Learned estimates of DFT results for materials that may not exist (not simulated directly):

- ordered AlSb₀.₅P₀.₅ (I4₁/a): ML-HSE predicted band gap E_g 1.74 eV
- Bi14PtSe25 (R-3m): ML-HSE predicted band gap E_g 0.28 eV
- Ba₆Ca₂Cl₃H₃O₈ (Pc): ML-HSE predicted band gap E_g 5.10 eV
- Br₈Li₆Zn (Fm3̄m): ML-HSE predicted band gap E_g 4.77 eV
- perovskite bismuth indate (Pna2₁): ML-G0W0 with spin-orbit coupling predicted band gap E_g 4.27 eV
- AlPS (P2₁/m): ML-HSE predicted band gap E_g 0.86 eV
- antimony(III) oxide fluoride (SbOF) (Pmn2₁): ML-HSE06+D3 predicted band gap E_g 4.25 eV
- GeSSe (Pc): ML-DD-RSH-CAM with spin-orbit coupling predicted band gap E_g 3.27 eV
- C₁₀H₉NO₅Se (P1̄): ML-HSE predicted band gap E_g 3.33 eV
- LiNbF6 (R-3): ML-DD-r2SCANH with spin-orbit coupling predicted band gap E_g 10.88 eV
- Ta2IrPtGaGe (R3m): ML-HSE predicted band gap E_g 1.62 eV
- Sc2TiHfNi6 (R3): ML-HSE predicted band gap E_g 0.00 eV
- Al₂Ga₄O₁₄Sr₄ (C2): ML-HSE predicted band gap E_g 4.21 eV
- GeSi8C9 (P63cm): ML-DD-r2SCANH with spin-orbit coupling predicted band gap E_g 3.32 eV
- Ca₆NaU (R3̄): ML-HSE predicted band gap E_g 0.00 eV
- BeCdTe₄Zn₂ (Pmn2₁): ML-HSE predicted band gap E_g 2.49 eV
- Sn₃Te₂₃V₁₂Zr₂ (P4̄3m): ML-HSE predicted band gap E_g 0.52 eV
- Bi7InS12 (Pm): ML-HSE predicted band gap E_g 1.60 eV
- H₁₉C₁₈Se₂N₃O₃ (Cc): ML-HSE predicted band gap E_g 3.18 eV
- Cl₁₄Mg₉S₈ (P1̄): ML-HSE predicted band gap E_g 3.35 eV
- Ba24Zr3RuO31S (Cm): ML-HSE predicted band gap E_g 2.28 eV
- MgN₈Na₁₆Zn₃ (P1̄): ML-HSE predicted band gap E_g 1.09 eV
- Bi₂NiTi (Pmna): ML-HSE predicted band gap E_g 0.00 eV
- HgS₇Sb₄ (P3̄m1): ML-HSE predicted band gap E_g 0.72 eV